## V2Ga5 on AlGaN2(0001)
ML-DFT (r2SCAN) results
interface energy: 1.4 J/m2

## NiSb/AlSb(110)
ML-DFT (r2SCAN) results
interface energy: 0.7 J/m2